Machine-learning estimates, not calculations

Within ML-r2SCAN+rVV10, cubic NbC(100) on top of rutile RuO2(101) is found to have an interface separation energy of 1.7 J m-2. Within ML-r2SCAN+rVV10, Pt(111) in contact with MnP-structured NiGe(210) (remark: this method has passed no lab check, and failed one on pairs that react) is found to have a work of interfacial separation per unit area of 3.4 J m-2. Within ML-r2SCAN+rVV10, rhombohedral TlSbTe2(10-14) on top of cubic MgSe2(100) is found to have an interface separation energy of 0.7 J m-2. Within ML-r2SCAN+rVV10, SiC(111)A (F-43m) on top of hexagonal GaN(0001)A is found to have an interface separation energy of 4.2 J m-2. tetragonal Nb5Ge3(211) on top of bcc Mo(110) was studied in ML-r2SCAN+rVV10, where its interface separation energy equals 4.4 J m-2. P-3m1 SrMg2Bi2(10-11) on P63/mmc BN(0001) was studied in ML-r2SCAN+rVV10, where its interface separation energy equals 0.3 J m-2. Within ML-r2SCAN+rVV10, hexagonal YCu5(11-21) on top of fcc Co(111) is found to have an interface separation energy of 3.3 J m-2. monoclinic TaAs2(10-1) on top of antifluorite Na2O(111) was studied in ML-r2SCAN+rVV10 (remark: this method failed a lab check: work of separation), where its interface separation energy equals 0.4 J m-2. Within ML-r2SCAN+rVV10, Pm-3n V3Si(100) on F-43m GaN(100) (remark: this method failed a lab check: work of separation) is found to have an interface separation energy of 5.1 J m-2. Within ML-r2SCAN+rVV10, Be(0001) on Ti-ended Ti2SC(0001) (211 MAX structure) (remark: this method has passed no lab check, and failed one on pairs that react) is found to have a work of interfacial separation per unit area of 4.1 J m-2. Within ML-r2SCAN+rVV10, hexagonal Ru(10-10) on top of tetragonal CoPt(001) is found to have an interface separation energy of 5.2 J m-2. Within ML-r2SCAN+rVV10, cubic RuAl(100) on top of tetragonal MoSi2(101) is found to have an interface separation energy of 5.8 J m-2.